- La4Mg2Sc2In8Rh3 in P3m1: ML-r²SCAN optical reflectivity R at 550 nm 55 %
- Tl₂AgCuSe₄ in I4̄: ML-r2SCAN+rVV10 optical reflectivity R at 550 nm 30 %
- Ba₂SrAl₂P₄Au₉ in Cmcm: ML-r²SCAN optical reflectivity R at 550 nm 43 %
- BaPt3Cu2 in P6/mmm: ML-r²SCAN optical reflectivity R at 550 nm 60 %
- SrRh2Ge2 in I4/mmm: ML-r²SCAN optical reflectivity R at 550 nm 45 %
- Ba₄AgZn₃ in Pmm2: ML-r²SCAN optical reflectivity R at 550 nm 58 %
- Y₂Ga₃Sn in Pmm2: ML-r²SCAN optical reflectivity R at 550 nm 54 %
- ScAgRh4Si2 in Amm2: ML-r²SCAN optical reflectivity R at 550 nm 50 %